All values below are estimates from a machine-learned model of what the named method would give, not calculations or measurements. Some random noise has been added.

The pair binding energy (energy of the isolated neutral defects minus that of the neutral pair) that surrogate HSE06 assigns to P on the O sublattice paired with F on the O sublattice at nearest-neighbour distance in litharge-type SnO is about 0.9 eV.
For the binding energy for a pair of adjacent defects in rhombohedral LaAlO3 comprising the Hf interstitial and the As_O substitutional defect (remark: all defects neutral), the surrogate HSE06 value is 5.37 eV.
Modelling one Sc atom in an interstitial position and Be at a site normally held by C in adjacent positions in the diamond lattice with surrogate HSE06, one finds that the pair binding energy (neutral charge states, negative if unbound) is about 9.2 eV.
What does surrogate HSE06 give for the pairing energy (isolated neutral defects minus neutral pair, positive if bound) of the first-neighbour pair formed by an adsorbed Ni atom and one N atom in place of a host Mo atom in monolayer MoTe2? 3.1 eV.
This section concerns one Ni atom in an interstitial position next to an interstitial Pd atom in 3C-SiC, whose pair binding energy (energy of the isolated neutral defects minus that of the neutral pair) in surrogate HSE06 is about 2.3 eV.
Applied to a single Mo atom replacing La immediately neighbouring one Ag atom in an interstitial position in LaAlO3 (R-3c) (remark: all defects neutral), surrogate HSE06 gives the defect-pair binding energy as 3.57 eV.
For a pair of adjacent defects in monolayer WS2 comprising substitutional Br on the S site and the Cl-on-S substitution (remark: all defects neutral), we find the surrogate HSE06 pair binding energy to be 0.5 eV.
The entry for Hf at a site normally held by W and a single Ag adatom side by side in monolayer WS2 records the surrogate HSE06 complex binding energy (sum of the two neutral formation energies minus that of the neutral pair) as 2.09 eV.
What does surrogate HSE06 give for the pairwise binding energy of substitutional Sr on the Al site directly beside one Al atom in an interstitial position in zinc-blende AlAs (remark: all defects neutral)? 2.7 eV.
The short answer is that the surrogate HSE06 neutral-state binding energy for the first-neighbour pair formed by the H_O substitutional defect and Sb at a site normally held by O in θ-Al2O3 is about 0.1 eV.
Modelling substitutional Bi on the As site and the Li-on-In substitution on neighbouring sites in In0.5Ga0.5As, with In and Ga in alternate (001) planes (the real alloy is mostly random) (remark: all defects neutral) with surrogate HSE06, one finds that the pairwise binding energy is 0.3 eV.
If surrogate HSE06 is used for an extra N atom between lattice sites directly beside Ta at an interstitial site in MoS2 (P63/mmc), the resulting complex binding energy (sum of the two neutral formation energies minus that of the neutral pair) is 3.09 eV.
Evaluating the pairing energy (isolated neutral defects minus neutral pair, positive if bound) for the nearest-neighbour configuration of an extra Ni atom between lattice sites and the F interstitial in C (Fd-3m) with surrogate HSE06 gives 4.6 eV.
What does surrogate HSE06 give for the pairwise binding energy of the Zn-on-Te substitution paired with P occupying one Mo site at nearest-neighbour distance in monolayer MoTe2 (remark: all defects neutral)? 1.8 eV.
